Estimated by a model fitted to DFT

With estimated HSE, we obtain for Zr interstitial migration in 3C-silicon carbide (F-43m) (neutral) a migration barrier of 1.65 eV.
Calculations on Nb on Hf's site next to a vacancy of Hf in HfSiO4 (I41/amd) with estimated HSE (remark: shallow levels aren't counted) yield an E(−/3−) - E_VBM of 1.81 eV.
With ML-predicted HSE, we obtain for Fe replacing Ga paired with a vanadium interstitial in gallium(III) nitride (remark: shallow levels aren't counted) an E(3+/2+) - E_VBM of 0.39 eV.
With ML-HSE, we obtain for Se replacing O paired with Se replacing O (Se_O–Se_O) in hexagonal germania a binding energy E_b (Se_O^{0} + Se_O^{+} → (Se_O-Se_O)^{+}, energy cost of separating the pair) of 0.85 eV.
With ML-HSE, we obtain for Te on O's site next to a vacancy of Hf in monoclinic HfO2 (P21/c) a binding energy E_b (Te_O^{2+} + V_Hf^{0} → (Te_O-V_Hf)^{2+}, energy cost of separating the pair) of 7.66 eV.
Calculations on C on Zr's site next to Sn on Zr's site in monoclinic ZrO2 (P21/c) with ML-predicted HSE yield a binding energy E_b (neutral pair from neutral constituents, energy cost of separating the pair) of 0.45 eV.
With ML-estimated HSE, we obtain for Zn replacing Al paired with a Ni interstitial (Zn_Al–Ni_i) in α-aluminum oxide a binding energy E_b (Zn_Al^{-} + Ni_i^{-} → (Zn_Al-Ni_i)^{2-}, energy cost of separating the pair) of 0.14 eV.
With surrogate HSE, we obtain for As replacing N paired with B replacing Al (As_N–B_Al) in aluminum nitride a binding energy E_b (neutral pair from neutral constituents, energy cost of separating the pair) of 1.19 eV.